Note: every value here is a machine-learned estimate of the named method's result; none was calculated or measured. Some random noise has been added.

ML-estimated HSE06 puts the defect-defect binding energy for a complex of a single Zr atom replacing Si and substitutional S at nearest-neighbour separation in silicon (remark: all defects neutral) at about 1.67 eV.
Based on ML-estimated HSE06, the incremental binding energy (separate cluster and interstitial minus the combined complex, all neutral) for a monovacancy with four Al substituted in its first shell in Si (Fd-3m) after capturing the S interstitial is estimated at 5.9 eV.
The value we adopt for the ML-estimated HSE06 pair binding energy (energy of the isolated neutral defects minus that of the neutral pair) of a single Re atom replacing Ge and interstitial Pd in adjacent positions in the SiGe lattice is 1.14 eV.
In the ML-estimated HSE06 description of substitutional Sb on the Si site as a nearest neighbour of the Au interstitial in SiGe (remark: all defects neutral), the defect-defect binding energy is about 0.9 eV.
For one Pd atom in an interstitial position bound to the S2V cluster in germanium, the neutral-interstitial binding energy at the ML-estimated HSE06 level of theory is 2.2 eV.
For the pair binding energy (energy of the isolated neutral defects minus that of the neutral pair) of a complex of an interstitial Al atom and interstitial H at nearest-neighbour separation in germanium, ML-estimated HSE06 yields 1.91 eV.
Within ML-estimated HSE06, the neutral-state binding energy for an extra Pt atom between lattice sites as a nearest neighbour of La at a site normally held by Si in Si comes to 2.4 eV.
Using ML-estimated HSE06, we find that the overall cluster binding energy (all species neutral, positive when more stable than the fully separated parts) for a single Sb3AlV defect in Ge is 4.95 eV.
The ML-estimated HSE06 functional places the pair binding energy for substitutional As next to substitutional S in Ge (Fd-3m) (remark: all defects neutral) at about 0.98 eV.
With ML-estimated HSE06, the pair stabilization energy (energy saved by combining two neutral defects into a neutral complex) for a defect pair in SiGe (F-43m) with Sb at a site normally held by Si next to vanadium on the Si sublattice is 0.8 eV.
The ML-estimated HSE06 functional places the defect-pair binding energy (all species neutral, positive for attraction) for SiGe, ordered as zinc blende (the real alloy is random) with a single Co interstitial sitting right next to a single Ni atom replacing Si at about 1.7 eV.
Based on ML-estimated HSE06, the neutral complex binding energy for the nearest-neighbour pair of S occupying one Si site and one Fe atom in place of a host Ge atom in SiGe (F-43m) is estimated at 2.11 eV.
Evaluating the binding energy (drop in energy from two distant neutral defects to one neutral pair) for the first-neighbour pair formed by one Ni atom in place of a host Si atom and Se on the Si sublattice in silicon with ML-estimated HSE06 gives 2.0 eV.
In this work, the pair binding strength (energy by which the neutral pair lies below its separate neutral constituents) for the Y-on-Si substitution and substitutional La on the Ge site in adjacent positions in the SiGe, ordered as zinc blende (the real alloy is random) lattice at the ML-estimated HSE06 level is 2.2 eV.
Evaluating the binding energy (separated minus paired, all defects neutral) for the Br_Ge substitutional defect immediately neighbouring Se on a host lattice site in germanium with ML-estimated HSE06 gives 2.10 eV.
The ML-estimated HSE06 prediction for the total binding energy (energy released on assembling the neutral cluster from isolated neutral defects) of the S3SnV complex in Ge is 6.7 eV.
Note that the ML-estimated HSE06 neutral-interstitial binding energy for a vacant site bordered by two Se in substitutional positions in silicon after capturing the B interstitial is 3.4 eV.
According to ML-estimated HSE06, the stepwise interstitial binding energy for one Hf atom in an interstitial position attached to the C2V cluster in Si (remark: all defects neutral) equals 5.6 eV.
